- GeNiP2 (Cmcm): ML-r2SCAN+rVV10 reflectivity (650 nm) 53.7 %
- AgGa15Bi8P8 (silver gallium bismuth phosphide) (C2): ML-r2SCAN+rVV10 reflectivity (650 nm) 39.0 %
- Li2NiPdH6 (lithium nickel palladium hydride) (P-3m1): ML-DFT-r2SCAN reflectivity (650 nm) 50.8 %
- Li-Y-Sn compound LiY2Sn6 (Cmmm): ML-DFT-r2SCAN reflectivity (650 nm) 64.8 %
- Y-Fe-Cu-Zn compound YFeCu2Zn (Imm2): ML-DFT-r2SCAN reflectivity (650 nm) 63.7 %
- Pt-Mn-Ga compound PtMnGa2 (P2_1/m): ML-DFT-r2SCAN reflectivity (650 nm) 55.6 %
- La4Mn3NiO4 (lanthanum manganese nickel oxide) (P2): ML-DFT-r2SCAN reflectivity (650 nm) 41.8 %
- Mg-Pd-Nb compound Mg4Pd7Nb6 (Im-3m): ML-DFT-r2SCAN reflectivity (650 nm) 62.5 %
- NiAlBZn (P4mm): ML-DFT-r2SCAN reflectivity (650 nm) 53.4 %
- Ba-Pd-Sn compound Ba2PdSn2 (C2/m): ML-DFT-r2SCAN reflectivity (650 nm) 43.6 %
- Y-Cu-Sc compound Y2Cu3Sc (P-6): ML-DFT-r2SCAN reflectivity (650 nm) 59.0 %
- Ca2RhZn3 (P63/mmc): ML-DFT-r2SCAN reflectivity (650 nm) 61.1 %